Surrogate-model predictions

ML-HSE06 run on monoclinic Ga2O3, Hf on Ga's site next to P on O's site (remark: shallow levels aren't counted) finished: +2/0 ionization level above the VBM = 2.23 eV
estimated HSE06 run on α-quartz SiO2, Ba in place of one Si atom paired with a N atom at an interstitial site (remark: shallow levels aren't counted) finished: ε(+2/+1) above the valence band maximum = 0.48 eV
ML-HSE06 run on crystalline InGaZnO4, with Ga and Zn ordered in rows, phosphorus replacing a zinc atom next to strontium on the indium site (remark: shallow levels aren't counted) finished: transition level above valence band (+2/0) = 2.6 eV
surrogate HSE06 run on alpha-GaN, Li_Ga-Y_Ga pair (remark: shallow levels aren't counted) finished: transition level above valence band (0/-1) = 0.7 eV
surrogate HSE06 run on rutile TiO2, nearest-neighbor pair of an extra, interstitial oxygen atom and fluorine replacing an oxygen atom (remark: shallow levels aren't counted) finished: thermodynamic charge transition level (+3/+2) from the valence band = 0.63 eV
ML-HSE06 run on monoclinic HfO2, B on Hf's site next to a vacancy of O (remark: shallow levels aren't counted) finished: transition level above valence band (-1/-2) = 5.06 eV
surrogate HSE06 run on β-Si3N4, C on N's site next to Ta on Si's site (remark: shallow levels aren't counted) finished: E(+2/+1) − E_VBM = 0.44 eV
estimated HSE06 run on diamond, O_C-C_i pair (remark: shallow levels aren't counted) finished: location of ε(0/-1) above the valence band edge = 3.72 eV
surrogate HSE06 run on α-Al2O3 (R-3c), interstitial Cu next to interstitial K (remark: shallow levels aren't counted) finished: ε(+3/+2) referenced to the valence band edge = 2.33 eV
ML-estimated HSE06 run on monoclinic ZrO2 (P21/c), S on O's site next to Sc on Zr's site (remark: shallow levels aren't counted) finished: ε(+5/+3) referenced to the valence band edge = 1.18 eV
surrogate HSE06 run on wurtzite AlN, vacancy on the N sublattice as a nearest neighbour of the Fe-on-Al substitution (remark: shallow levels aren't counted) finished: E(-1/-2) − E_VBM = 5.07 eV
ML-HSE06 run on 4H-SiC, complex of an extra Cu atom between lattice sites and Mg at a site normally held by Si at nearest-neighbour separation (remark: shallow levels aren't counted) finished: ε(0/-1) above the valence band maximum = 0.77 eV